Surrogate-model predictions

Ir (001)/TiAl-terminated antiperovskite-type Ti3AlC (001) was studied in ML-r2SCAN+rVV10 (remark: this method has passed no lab check, and failed one on pairs that react), where its separation work equals 5.5 J m⁻². Within ML-r2SCAN+rVV10, P63/mmc Zr (0001) deposited on P-3m1 PtSe2 (0001) is found to have an ideal work of separation (W_sep) of 2.3 J m⁻². Pm-3m ScAl3 (100) deposited on F-43m VFeSb (100) was studied in ML-r2SCAN+rVV10 (remark: this method failed a lab check: work of separation), where its ideal work of separation (W_sep) equals 3.2 J m⁻². Within ML-r2SCAN+rVV10, Immm V3B4 (001) deposited on Pm-3m TiRe (111) is found to have an ideal work of separation (W_sep) of 5.6 J m⁻². Within ML-r2SCAN+rVV10, Fd-3m YPt2 (111) deposited on I4/mmm NbPd3 (112) is found to have an ideal work of separation (W_sep) of 3.8 J m⁻². Within ML-r2SCAN+rVV10, Immm V3B4 (112) deposited on P63/mmc SrAgP (10-10) (remark: this method failed a lab check: work of separation) is found to have an ideal work of separation (W_sep) of 1 J m⁻². P213 PdGa (110) deposited on Im-3m W (110) was studied in ML-r2SCAN+rVV10, where its ideal work of separation (W_sep) equals 3.9 J m⁻². Within ML-r2SCAN+rVV10, Pm-3n V3Sb (110) deposited on P4/mmm TiAl (101) is found to have an ideal work of separation (W_sep) of 4.2 J m⁻². Within ML-r2SCAN+rVV10, Pnma Cs2S (100) deposited on I-4 Cu2ZnSnS4 (100) is found to have an ideal work of separation (W_sep) of 0.6 J m⁻². Pt (001)/anti-rutile-type Ti2N (101) was studied in ML-r2SCAN+rVV10 (remark: this method has passed no lab check, and failed one on pairs that react), where its separation work equals 4.7 J m⁻². Within ML-r2SCAN+rVV10, Fm-3m Co2FeAl (111) deposited on P63/mmc Ta2GaC (0001) is found to have an ideal work of separation (W_sep) of 4.8 J m⁻². P-3m1 TiSe2 (0001) deposited on R-3m Sr3P2O8 (01-12) was studied in ML-r2SCAN+rVV10 (remark: this method failed a lab check: work of separation), where its ideal work of separation (W_sep) equals 0.3 J m⁻². Within ML-r2SCAN+rVV10, Pnnm OsAs2(101) on Fm-3m CaSe(100) is found to have an ideal work of separation (W_sep) of 0.7 J m⁻². Within ML-r2SCAN+rVV10, Cmcm Y3Ge4 (001) deposited on P4/mbm YB4 (100) is found to have an ideal work of separation (W_sep) of 2 J m⁻². Within ML-r2SCAN+rVV10, Fm-3m TiN(100) on I4/mmm In(101) is found to have an ideal work of separation (W_sep) of 1 J m⁻². I4/m Ti5Te4 (110) deposited on R-3m PdCoO2 (0001) was studied in ML-r2SCAN+rVV10, where its ideal work of separation (W_sep) equals 3 J m⁻². Within ML-r2SCAN+rVV10, P63/mmc Zr(10-10) on P63/mmc VP(10-10) is found to have an ideal work of separation (W_sep) of 3.8 J m⁻². P63/mmc Dy (0001) deposited on I4/mmm HfH2 (101) was studied in ML-r2SCAN+rVV10, where its ideal work of separation (W_sep) equals 2.3 J m⁻². P63/mmc Nd (0001) deposited on Cmcm ZrSi2 (010) was studied in ML-r2SCAN+rVV10, where its ideal work of separation (W_sep) equals 3.3 J m⁻². Im-3m Ta(110) on R-3m RbNdO2(0001) was studied in ML-r2SCAN+rVV10 (remark: this method failed a lab check: work of separation), where its ideal work of separation (W_sep) equals 0.4 J m⁻². Within ML-r2SCAN+rVV10, I4/mmm MoSi2 (110) deposited on P-3m1 Nd2O2Se (0001) (remark: this method failed a lab check: work of separation) is found to have an ideal work of separation (W_sep) of 1.2 J m⁻². Pm-3m ThRh3 (111) deposited on P63/mmc Na3P (10-10) was studied in ML-r2SCAN+rVV10 (remark: this method failed a lab check: work of separation), where its ideal work of separation (W_sep) equals 1.4 J m⁻². P-6m2 GaSe (0001) deposited on P63/mmc ScAl3C3 (0001) was studied in ML-r2SCAN+rVV10, where its ideal work of separation (W_sep) equals 0.8 J m⁻². Fd-3m MgAl2O4 (100) deposited on P-42m AgIn5Se8 (001) was studied in ML-r2SCAN+rVV10, where its ideal work of separation (W_sep) equals 0.6 J m⁻².